# Learned estimates of DFT results for materials that may not exist (not calculations)

Calculations on AgMnCoIr (Pmmm) with ML-DFT-r2SCAN yield a resistivity times mean free path of 12.9 ×10⁻¹⁶ Ω m².
With ML-DFT-r2SCAN, we obtain for Mn5Fe6Pd6Ru (I-4m2) a resistivity times mean free path of 15.5 ×10⁻¹⁶ Ω m².
With ML-DFT-r2SCAN, we obtain for ThCu3Zn2 (Cmcm) a resistivity times mean free path of 16.8 ×10⁻¹⁶ Ω m².
Calculations on La3PtNi2Mg3 (P-62m) with ML-DFT-r2SCAN yield a resistivity times mean free path of 17.9 ×10⁻¹⁶ Ω m².
With ML-r2SCAN+rVV10, we obtain for RbRh5Te8 (C2/m) a resistivity times mean free path of 75 ×10⁻¹⁶ Ω m².
Calculations on Pd3In2Sn (Cmmm) with ML-DFT-r2SCAN yield a resistivity times mean free path of 12.1 ×10⁻¹⁶ Ω m².
Calculations on F6Ni2Ga (Immm) with ML-DFT-r2SCAN yield a resistivity times mean free path of 50.8 ×10⁻¹⁶ Ω m².
With ML-DFT-r2SCAN, we obtain for V6RhGe (R-3m) a resistivity times mean free path of 14.7 ×10⁻¹⁶ Ω m².